Surrogate-model predictions for possibly hypothetical materials (not calculations).

We ran ML-DFT-HSE06 on a (111)-oriented surface of La₅Sn₃N₉ (Cmce) (from the bulk band edges) and found that its IP is 3.89 eV. We ran ML-r2SCAN+rVV10 on a (0001)-oriented surface of Sb₂S₂Se (R3̄m) (from the bulk band edges) and found that its IP is 5.55 eV. When a (110)-oriented surface of Tl₂MnF₅·H₂Te (Cmcm) (from the bulk band edges) is calculated with ML-DFT-HSE06, the IP is 5.80 eV. We ran ML-DFT-r2SCAN on the (112) surface of LiSr4Sn4N8F (P4nc) (from the bulk band edges) and found that its IP is 3.75 eV. We ran ML-DFT-HSE06 on a (101̄)-oriented surface of VAsO₄ (P2₁/m) (from the bulk band edges) and found that its IP is 7.89 eV. We ran ML-r2SCAN+U on the (001) surface of YCrO3 (Pnma) (from the bulk band edges) and found that its IP is 5.14 eV. We ran ML-DFT-HSE06 on a (110)-oriented surface of CdSi₂Ag₂Ge₂Se₁₀ (Pna2₁) (from the bulk band edges) and found that its IP is 6.40 eV. We ran ML-DFT-HSE06 on a (100)-oriented surface of Ag₈GeTe₆ (P1) (from the bulk band edges) and found that its IP is 5.26 eV. When a (001)-oriented surface of BaAl₂Ti₂O₈ (C2/m) (from the bulk band edges) is calculated with ML-DFT-r2SCAN, the IP is 6.41 eV. When the (112) surface of Cs2RaF6 (I4/mmm) (from the bulk band edges) is calculated with ML-DFT-HSE06, the IP is 8.42 eV. When a (121)-oriented surface of Mg₃VO₄ (P2/c) (from the bulk band edges) is calculated with ML-DFT-HSE06, the IP is 2.90 eV. When a (001)-oriented surface of Au₂Mn₂SO₆ (C2/m) (from the bulk band edges) is calculated with ML-DFT-r2SCAN, the IP is 5.12 eV. We ran ML-r2SCAN+rVV10 on a (0001)-oriented surface of RbGdSe₂ (R3̄m) (from the bulk band edges) and found that its IP is 1.83 eV. When a (010)-oriented surface of Mn₄SnO₈ (C2/m) (from the bulk band edges) is calculated with ML-DFT-HSE06, the IP is 6.66 eV. We ran ML-r2SCAN+rVV10 on a (112)-oriented surface of LiGaTe₂ (I4̄2d) (from the bulk band edges) and found that its IP is 5.65 eV. We ran ML-DFT-r2SCAN on a (210)-oriented surface of K₃Sc₂AlF₁₂ (Pna2₁) (from the bulk band edges) and found that its IP is 8.91 eV. We ran ML-DFT-HSE06 on a (001)-oriented surface of Na₂RhF₅ (Cmcm) (from the bulk band edges) and found that its IP is 7.61 eV. When a (011)-oriented surface of Mn₂ZnAg₂SeS₄O₃ (P1) (from the bulk band edges) is calculated with ML-DFT-HSE06, the IP is 6.00 eV. We ran ML-DFT-HSE06 on the (100) surface of MgNi2O3 (Immm) (from the bulk band edges) and found that its IP is 5.78 eV. We ran ML-r2SCAN+U on a (110)-oriented surface of Ca₂GeO₄ (Cmce) (from the bulk band edges) and found that its IP is 5.90 eV. When a (101)-oriented surface of Y₃TiO₅(OH)₃ (P2₁/m) (from the bulk band edges) is calculated with ML-DFT-r2SCAN, the IP is 6.32 eV. We ran ML-r2SCAN+rVV10 on a (101̄)-oriented surface of Ba₂SnTe₂Se₂ (P2₁/m) (from the bulk band edges) and found that its IP is 4.24 eV. When a (101̄0)-oriented surface of Nd₂O₃ (P3̄m1) (from the bulk band edges) is calculated with ML-DFT-HSE06 (remark: 4f levels left out), the IP is 5.55 eV. When the (211) surface of SrUO4 (I41/a) (from the bulk band edges) is calculated with ML-DFT-r2SCAN, the IP is 6.73 eV. We ran ML-DFT-HSE06 on a (100)-oriented surface of Cs₂ReO₃F₃ (Pnma) (from the bulk band edges) and found that its IP is 7.27 eV. When a (001)-oriented surface of KCl₂ (I4₁/a) (from the bulk band edges) is calculated with ML-r2SCAN+rVV10, the IP is 6.65 eV. When the (0001) surface of TlGeSbO6 (P-31c) (from the bulk band edges) is calculated with ML-DFT-HSE06, the IP is 8.51 eV. We ran ML-DFT-r2SCAN on the (10-11) surface of Ba3In4O9 (R32) (from the bulk band edges) and found that its IP is 5.18 eV. We ran ML-DFT-HSE06 on a (001)-oriented surface of Na₂Ni(SO₄)₂·2H₂O (P1̄) (from the bulk band edges) and found that its IP is 8.17 eV. When the (010) surface of K2YbMoO4(PO4) (Ibca) (from the bulk band edges) is calculated with ML-DFT-r2SCAN, the IP is 5.64 eV. When the (110) surface of Cu16AlB15Se32 (I-4) (from the bulk band edges) is calculated with ML-DFT-HSE06, the IP is 5.51 eV. We ran ML-DFT-HSE06 on a (111)-oriented surface of BaCa₂La₄O₉ (Cmcm) (from the bulk band edges) and found that its IP is 5.10 eV.